Estimates, from a fitted model

Each compound, then its ML-estimated band gap [eV]
NaPrEr4S8: 2.4
BaRb2Ge0.15Sn0.85Se4: 2.4
CaMg3O4: 7.0
AsCoFeO5: 2.1
Ba1.762Eu0.05H2.618Br: 2.6
Er2HgS4: 1.9
HTl: 2.1
ZnBiTe2I: 0.9
Ga0.68In0.32As0.2Sb0.8: 0.49
InCuSe1.71S0.29: 1.0
Nd1.84La0.16O3: 4.9
As3Mg2Nb: 1.0
Sb2S2.85Se0.15: 1.6
Ir0.6432Pt0.0268Se2: 0.62
Nb2Se6Tl [Immm]: 0.50
SiSbS3: 1.9
Na7NbS6: 2.7
Ag9Rb3Sb4Se16: 1.3
Cs4GeCl6: 4.3
O4Se2Zn: 4.0
F7LiRbSb: 6.5
AuIO7Se2 [Cmcm]: 3.1
FePO3 [R-3]: 3.1
BiGaS5Sr2: 2.3
Sb2As2PbO9: 3.5
Bi2Se2.7S0.3: 0.42
LiBeFe3P4: 0.33
LaNaO2: 5.2
Sn0.2Ge0.8WS3: 1.4
AlAs0.1Sb0.9 [F-43m]: 1.6
Ag2MgS4Sn: 2.2
Ba0.7Sr0.3ZnF4: 7.4